Learned estimates of DFT results for materials that may not exist (not first-principles results).

With ML-r2SCAN with HSE06 band edges, we obtain for fluorine replacing oxygen (F_O) in Ruddlesden–Popper BaLa2In2O7 (under the most favorable growth conditions for the defect) (remark: further charges may be stable) a formation energy with Fermi level at valence band top (charge -1) of 5.48 eV.

With ML-r2SCAN+rVV10 with HSE06 band edges, we obtain for interstitial H in CdZnSe2 (P-4m2) (in the growth that favours it most) (remark: further charges may be stable) a formation energy with Fermi level at valence band top (charge -1) of 3.67 eV.